Estimated by a model fitted to DFT

Within surrogate HSE06, a complex of silver at a silicon site and the silicon vacancy in 4H-SiC is found to have a binding energy for E_F pinned at mid-gap of 1.2 eV.
A complex of Br at an O site and Fe on the Hf site in monoclinic HfO2 (P21/c) was studied in ML-estimated HSE06, where its binding energy (positive if they attract) (Br_O(+1) + Fe_Hf(+1) → Br_O–Fe_Hf(+2)) equals 1.28 eV.